Estimates, from a fitted model

# ML-estimated lattice constant c [Å]; ML-estimated thermal conductivity [W/mK]; ML-estimated average volume per atom [Å³]; ML-estimated nanoindentation hardness [HV]; ML-estimated enthalpy of formation from the elements [eV atom⁻¹]
NdRuSO6 (P42/mnm): 7.5, 3.3, 12.69, 730, -2.14
indium oxyiodide (P4/nmm, #129): 8.9, 2.7, 24.4, 210, -1.30
HoLi0.25Na0.75O4 (I4_1/amd, #141): 9.7, 2.2, 12.39, 360, -2.16
InBiTeCl4 (I-4): 12.6, 0.45, 30.7, 90, -0.98
As2CdCs4 (R-3m, #166): 30.5, 0.65, 46.1, 90, -0.52
ErFe4Mg2 (P4_2/mnm, #136): 5.8, 11, 16.29, 450, -0.09
CoMn3O7 (R-3, #148): 10.5, 4.5, 10.34, 1100, -1.80
Tb2Se1.95S0.05O7 (P4_2/ncm, #138): 8.0, 2.2, 13.88, 420, -2.44
Ge0.99Nb0.01O2 (P4_2/mnm, #136): 3.30, 47, 9.30, 2000, -2.00
Cs2Fe2O6Zr (R-3m, #166): 12.9, 2.4, 16.93, 516, -2.32
Sr7B12Rh12 (R-3m): 11.1, 9, 15.52, 758, -0.55
F6MoZn (R-3, #148): 15.7, 2.8, 13.29, 400, -2.65
NaO12P3W2 (R-3c, #167): 16.9, 4.4, 13.21, 800, -2.34
La0.9Ce0.1 (P6_3/mmc, #194): 10.7, 8, 37.2, 50, -0.05
BrCsOPb (P4/nmm, #129): 14.3, 0.60, 31.9, 90, -1.50
Mn1.176Ni1.764Ge (P63/mmc): 6.3, 13, 12.55, 420, -0.32
Ca3Li12MnO17Se2 (P-62c, #190): 9.8, 2.4, 10.21, 430, -2.23
Ti2.8AlTa0.2C2 (P63/mmc): 20.1, 26, 12.83, 900, -0.84
BaMnP2 (I4/mmm, #139): 11.7, 3.3, 23.5, 420, -0.89
As7Ni12Yb2 (P-6, #174): 3.42, 4.1, 13.52, 604, -0.55
CCeMn2Si2 (P4/mmm, #123): 5.6, 5.0, 14.44, 800, -0.53
Cs1.25Rb0.75PdC2 (P-3m1, #164): 5.6, 1.9, 28.3, 230, -0.06
CeO6TeZn (P-31c, #163): 7.2, 3.7, 12.61, 663, -2.17
Sr2GaSbO6 (I4/m): 8.8, 4.2, 12.17, 1100, -2.60